Machine-learning estimates, not calculations

estimated r2SCAN gives substitutional Fe on the Al sublattice diffusing with a Al vacancy with charge -2 in wurtzite AlN a migration energy of 2.48 eV.
ML-HSE06 gives Lu on Hf's site next to Sn on Hf's site in ferroelectric orthorhombic HfO2 a pair binding energy for a Fermi level at the conduction band's bottom of -0.18 eV.
surrogate HSE06 gives Na at a site normally held by Ga paired with the Sn_In substitutional defect at nearest-neighbour distance in In0.5Ga0.5As, with In and Ga in alternate (001) planes (the real alloy is mostly random) a E_B (neutral) of 0.96 eV.
estimated HSE06 predicts that interstitial Cl next to interstitial Co in Cu2O (Pn-3m) has a binding energy, neutral complex from neutral partners of 1.54 eV.
estimated HSE gives an arsenic vacancy paired with interstitial vanadium in zinc-blende gallium monoarsenide (remark: shallow levels aren't counted) a trap level Et − Ev (2+/+) of 0.27 eV.
ML-predicted HSE06 gives S substituting for Si with the Fe_i defect as its nearest neighbour in 4H-SiC a binding energy for S_Si(0) + Fe_i(0) → S_Si–Fe_i(0) of 1.09 eV.
ML-HSE06 predicts that Au on Si's site next to interstitial N in diamond cubic Si (Fd-3m) has a pair binding energy at total charge 0 of 1.46 eV.
ML-HSE06 gives O at a S site next to Sc in place of one W atom in 2H-WS2 (P63/mmc) a binding energy (Fermi level at the conduction band's bottom) of 0.54 eV.
ML-predicted HSE06 gives Be on Si's site next to Ti on Si's site in ZrSiO4 (I41/amd) a binding energy in the neutral charge state of 0.39 eV.
ML-predicted HSE06 predicts that substitutional Mn on the Ti sublattice next to substitutional Sr on the Ti sublattice in anatase TiO2 (I41/amd) (remark: shallow levels aren't counted) has a 0/-1 level relative to the VBM of 1.45 eV.
ML-predicted r2SCAN meta-GGA gives migration of the vanadium interstitial in ordered zinc-blende Si₀.₅Ge₀.₅ (1+ charge state) a migration barrier of 1.11 eV.
ML-estimated HSE predicts that a pair made of the vanadium interstitial and an Al atom occupying a Si lattice site in sinoite (Si2N2O) (remark: shallow levels aren't counted) has a double donor level (1+/2+) above Ev of 1.25 eV.